# Values estimated by a neural network for materials that may not exist (not calculations)

ML-r2SCAN meta-GGA predicts that tetragonal Ag6 Ca4 O1 Rh3 Sr1 in P-4m2 has an average sound velocity of 2.27 km/s.

ML-r2SCAN+U+rVV10 gives triclinic Co1 H20 O12 P2 Se6 in P-1 an average sound velocity of 2.19 km/s.

ML-r2SCAN meta-GGA gives Ge3Pd4Rh in Immm an average sound velocity of 2.55 km/s.

ML-r2SCAN meta-GGA gives triclinic Al1 La8 Rh1 Ru7 W3 in P1 an average sound velocity of 1.87 km/s.